# Output of a DFT surrogate for possibly hypothetical materials (not calculations)

MoB2 [P6/mmm] | ML-r²SCAN | unscreened plasma frequency ωp from the r²SCAN functional 8.5 eV
1L arsenene/Pd(110) interface | ML-r²SCAN+rVV10 | work per unit area to rigidly separate the interface 2.6 J/m^2
1L antimonene/Zn(10-10) interface | ML-r²SCAN+rVV10 | work per unit area to rigidly separate the interface 0.4 J/m^2
FePt(001) (P4/mmm)/SrN2O6(100) (Pa-3) contact | ML-r²SCAN+rVV10 with HSE06 band edges (remark: this method failed a lab check) | electron injection barrier 1.3 eV
monoclinic Al16Si9Ge3O48 [P2/c] | ML-r²SCAN (remark: without LO-TO splitting) | highest phonon wavenumber at q = 0 (without LO–TO splitting) 1119 cm-1
Ba10Bi4O3 [I4/mmm], (110) surface | ML-r²SCAN | surface formation energy 0.4 J/m^2
monoclinic HfGe4O10(20-1) slab [C2/m], from the bulk band edges | ML-r²SCAN | valence band maximum below the vacuum level 8.5 eV
CaxPb1−xTiO3 (x = 0.5)/Ca0.5Pb0.5Hf0.25Ge0.75O3 interface on KNbO3(001) | an ML model of a dielectric-dependent hybrid + spin-orbit coupling (remark: this method failed a lab check) | electron barrier from the first layer into the second layer 0.8 eV
amorphous B44Ni36W14Ga6 | ML-r²SCAN (remark: a learned potential made the glass; the modulus is about 15% above a fully relaxed glass's) | Young's modulus 197 GPa
orthorhombic ScBiY2S6 [Ibca] | an ML model of a calculation of effective masses (r²SCAN on HSE06's structure, without spin-orbit coupling) | mean hole effective mass mh* 0.9 m_0
monoclinic CeK3Br6 [P21/c] | ML-r²SCAN+U+rVV10 | hole mass 45 m_0
monolayer SnSe on Pt(111) | ML-r²SCAN+rVV10 | work per unit area to rigidly separate the interface 1.9 J/m^2